{"compound": "amorphous Cu49Ti34Au13Zr4", "method": "ML-r²SCAN", "remark": "a learned potential made the glass", "energy of formation [eV/atom]": -0.09}
{"compound": "Mg2CaAs2", "space_group": "P-3m1", "method": "ML-r2SCAN and r2SCAN+rVV10", "static dielectric constant": 13.7}
{"compound": "Cu", "space_group": "Fm-3m", "system": "yttrium dissolved at low concentration", "method": "ML-r²SCAN", "E_sol relative to the pure solute element [eV]": 1.07}
{"compound": "MoNbTe4 (010) surface", "space_group": "Pm", "method": "ML-r²SCAN", "work function [eV]": 4.88}
{"compound": "Mn2Ca2SbAsO", "space_group": "P222_1", "method": "ML-HSE", "predicted energy band gap [eV]": 1.12}
{"compound": "Sc2TeS2", "space_group": "Fdd2", "method": "ML-r2SCAN+rVV10", "predicted energy band gap [eV]": 0.87}
{"compound": "amorphous Ta2O5-Al2O3 (molar ratio 75:25)", "method": "ML-r2SCAN with HSE06's shift", "remark": "a learned potential made the glass; this method failed a lab check", "predicted optical band gap E_g from the Tauc plot [eV]": 4.77}
{"compound": "Na(110) on Ga2O3(100) (β-gallia structure)", "method": "ML-r2SCAN+rVV10 with HSE06 band edges", "n-type Schottky barrier height [eV]": -0.23}
{"compound": "interface between SrZr and HfO2, with 2 O/nm² at the interface", "method": "ML-r²SCAN", "remark": "a learned potential made the glass", "work of separation with slabs frozen at the interface geometry [J/m²]": 3.03}
{"compound": "CaBa2C3O9", "space_group": "P2_1/m", "method": "ML-r2SCAN+rVV10", "remark": "without LO-TO splitting", "maximum zone-center phonon frequency (no LO-TO splitting) [cm⁻¹]": 1521}
{"compound": "HfMg3O5", "space_group": "P4_1", "system": "300 K", "method": "ML-r²SCAN", "lattice thermal conductivity without isotope scattering [W m-1 K-1]": 7.0}
{"compound": "TaI2Br2", "space_group": "Immm", "system": "Br interstitial migration, ion charge: 1, path: the easiest", "method": "ML-HSE06 on a learned potential's paths", "migration barrier [eV]": 0.43}
{"compound": "GaZr4C2 (11-20) surface", "space_group": "P6_3/mmc", "method": "ML-r²SCAN", "work function [eV]": 3.08}
{"compound": "InAs covered by Ti0.8Si0.2O2", "method": "ML-r2SCAN with hybrid band edges", "remark": "a learned potential made the glass; this method failed a lab check", "conduction band offset (Ti0.8Si0.2O2 relative to InAs) [eV]": 2.28}
{"compound": "CdMgTe (Cd content 75%)/Hg0.125Zn0.125Mg0.75Te interface, coherently strained to (110)-oriented InSb", "method": "ML-HSE06 + SOC", "remark": "this method failed a lab check", "conduction band offset (Hg0.125Zn0.125Mg0.75Te relative to Cd0.75Mg0.25Te) [eV]": 0.27}
{"compound": "La9Y3Ge4Te6Se2", "space_group": "P-1", "method": "ML-r2SCAN+rVV10", "compression modulus [GPa]": 61}
{"compound": "Sc", "space_group": "P6_3/mmc", "system": "indium dissolved at low concentration", "method": "ML-r²SCAN", "E_sol relative to the pure solute element [eV]": -1.29}
{"compound": "CuSc2La2Ge4 (100) surface", "space_group": "P2/c", "method": "ML-r²SCAN", "work function [eV]": 3.78}
{"compound": "GaCuAgBS4", "space_group": "Cmcm", "system": "300 K", "method": "ML-r2SCAN+rVV10", "lattice thermal conductivity without isotope scattering [W m-1 K-1]": 1.82}
{"compound": "MoSn5Ag3NbBa9", "space_group": "Amm2", "method": "ML-r2SCAN, quasi-harmonic to first order", "average linear CTE at 300 K (r2SCAN) [ppm/K]": 15.8}
{"compound": "BaHBr(001) (P4/nmm) on Ca3GeO(001) (Imma)", "method": "ML-r2SCAN+rVV10 with HSE06 band edges", "valence band offset (BaHBr relative to Ca3GeO) [eV]": -4.40}
{"compound": "MgGeAsP", "space_group": "Cc", "system": "Mn at the Ge position (Mn_Ge)", "method": "an ML model of the study of a defect (r2SCAN, against HSE06's band edges)", "remark": "further charges may be stable", "E_f(defect) at E_F = (E_V + E_C)/2 for the most favorable chemical potentials [eV]": 1.40}
{"compound": "CsLaTe2", "space_group": "C2/c", "system": "(010) surface", "method": "ML-r2SCAN+rVV10", "ionisation energy [eV]": 4.15}
{"compound": "ThRh3(100) (Pm-3m)/MgBr2(0001) (P-3m1), fit 2", "method": "ML-r2SCAN+rVV10 with HSE06 band edges", "remark": "this method failed a lab check", "n-type Schottky barrier height [eV]": 1.13}